In0.6875Al0.125Ga0.1875As/Al0.75Ga0.25As0.5Sb0.5 interface, (001) orientation, at the in-plane lattice constant of In0.125Ga0.875As by ML-HSE06 + SOC (remark: this method failed a lab check) → hole barrier from the first layer into the second -0.15 eV
monolayer TiS3 on ZrC(100) by ML-r2SCAN+rVV10 → unrelaxed work of separation 0.69 J/m²
In0.75Al0.1875Ga0.0625As/In0.25Al0.75As0.75Sb0.25 interface, (001) orientation, at the in-plane lattice constant of In0.75Al0.25As by ML-HSE06 + SOC (remark: this method failed a lab check) → electron barrier from the first layer into the second 0.80 eV
Sn3TiO5 [P21/m] by ML-HSE06 → predicted band gap 2.10 eV
NaSbO3/SrHfO3 interface, (001) orientation, at the in-plane lattice constant of NdScO3 by an ML model of a dielectric-dependent hybrid + SOC (remark: this method failed a lab check) → electron barrier from the first layer into the second 3.68 eV
Si2Sn4Ge3Se12 [C2/c], interstitial Se by ML-r2SCAN+rVV10 with HSE06 band edges (remark: further charges may be stable) → transition level above valence band (+1/0) 0.22 eV
BaSnO3(110) (Pm-3m) covered by MgCu2(100) (Fd-3m) by ML-r2SCAN+rVV10 with HSE06 band edges (remark: this method failed a lab check) → electron barrier -0.48 eV
gold molybdenum telluride AuMoTe4 [P63/mmc, no. 194] by ML-r²SCAN → phonon-limited resistivity at 300 K 144 μΩ cm
InGaAu5 intermetallic [P3m1, no. 156], (11-20) facet by ML-r²SCAN → surface energy 0.69 J/m2
AuSn/Ge(110) by ML-r²SCAN → interface energy 0.63 J/m²
Mo2IrAl2 intermetallic [Pnnm, no. 58] by ML-GGA-PBEsol → shear modulus 107 GPa
a-Nb45Se33Te22 by ML-r2SCAN+rVV10 (remark: a learned potential made the glass) → density 6.16 g/cm³
a-In43Ge8Te49 by ML-r2SCAN with HSE06's shift (remark: a learned potential made the glass; this method failed a lab check) → predicted Tauc gap 0.53 eV
Mg5RhAu2 intermetallic [Pbam, no. 55] by ML-r²SCAN → bulk modulus 79 GPa
potassium aluminum hydride K2Al2H [P1, no. 1] by ML-r²SCAN → plasma frequency 1.89 eV
Co9S8 [Fm-3m] by ML-r²SCAN → energy of formation -0.42 eV/atom